ML estimates for possibly hypothetical materials:

ML-r2SCAN+rVV10 gives amorphous boron-carbon-hydrogen (45 at.% B, 28 at.% C and 27 at.% H, 2.352 g/cm3) (remark: a learned potential made the glass) a formation energy of 0.25 eV/atom.
ML-r²SCAN predicts that amorphous Ni81Si14B5 (remark: a learned potential made the glass) has a formation energy of -0.16 eV/atom.
ML-r2SCAN+rVV10 predicts that amorphous Hf0.68Sr0.28Al0.04O1.7 (remark: a learned potential made the glass) has a formation energy of -3.63 eV/atom.
ML-r2SCAN+rVV10 gives amorphous Si52Ta48 oxide (remark: a learned potential made the glass) a formation energy of -2.98 eV/atom.